Machine-learning estimates for known or invented materials.

According to ML-r²SCAN+U+rVV10, HfCuO3 (P21/c) has a largest local moment of 0.66 μ_B.
At the ML-r²SCAN shifted to the HSE06 gap level, Pb2AsO2(SeO3)2Cl (P21) shows an estimated blueshift of the absorption onset from the bandgap of 0.161 eV.
According to ML-r²SCAN+rVV10, RbBa7Mg3S6Br9 (Cm) has a conduction-band effective mass along c of 0.96 m_0.
According to ML-r2SCAN meta-GGA, Ag4Se2Sn3 (C2/m) has an RMS Fermi velocity of 6.06 ×10⁵ m/s.
According to ML-r²SCAN+rVV10 shifted to the HSE06 gap, C15H15N3O5S (Pmn21) has a reciprocal dispersive power of 12.8.
According to ML-r2SCAN meta-GGA, Au2Fe2Co (Pbcm) has a phonon band center of 148 cm^-1.
At the ML-r²SCAN+rVV10 with HSE06 band edges level, P-31m Ta2N(10-10) on R-3c LaAlO3(11-20) (remark: this method failed a lab check) shows a Schottky barrier Φp of 4.10 eV.
At the ML-r2SCAN meta-GGA level, Hf2Ga2LaBa (P4mm) shows a longitudinal elastic wave velocity (vl) of 3.22 km/s.
According to ML-r2SCAN meta-GGA, Cu5Zn (R32) has a magnetization M of 0.000 μB/atom.
According to ML-r2SCAN meta-GGA, InRbSe2 (Pmmm) has a universal anisotropy of 1.36.
At the ML-r2SCAN meta-GGA level, AuAgGaLa5 (P42/nnm) shows an elastic stiffness C44 of 16.0 GPa.
At the ML-r2SCAN meta-GGA level, NaLu4Si6Ag3Pd10 (P-4m2) shows a resistivity–mean free path product along the best axis of 14.1 ×10⁻¹⁶ Ω m².
At the ML-r2SCAN meta-GGA level, IrMg4Cu (Pmma) shows a Debye temperature θD of 319 K.
At the ML-r²SCAN+rVV10 level, V2AuAgTe4 (I-4) (at 300 K) shows a frequency below which phonons contribute 90% of κL of 68.0 cm^-1.
According to ML-r2SCAN meta-GGA, AuGeAs (C2) has a normal-incidence reflectivity from ε∞ of 0.443.
At the ML-r2SCAN meta-GGA level, Nb11Mn2C2Se4 (Pnc2) shows an elastic stiffness C12 of 90 GPa.